Rough figures, taken from calculations and perturbed at random

- monoclinic HfO2, Sn substituting for Hf next to Ti on the Hf site: approximate HSE06 defect-pair binding energy for Sn_Hf(0) + Ti_Hf(-1) → Sn_Hf–Ti_Hf(-1) 0.28 eV